Surrogate-model predictions (not calculations)

When Nb3SiC (Cmcm) is calculated with ML-r2SCAN, the longitudinal wave speed c_L is 7.34 km/s.